# ML estimates for real and hypothetical materials

compound, space group, theory, result
GdNa7GaV7Cl48, Cm, ML-r2SCAN, density 2.32 g/cm³
YRh2, Cmcm, ML-r2SCAN, mean interband ε2 from 800 to 2500 nm 53.5